A fitted model's guesses for possibly hypothetical materials (not calculations):

We ran ML-DFT (r2SCAN) on the (010) surface of LaBi2RuO8 (Cmmm) and found that its vacuum work function is 5.72 eV.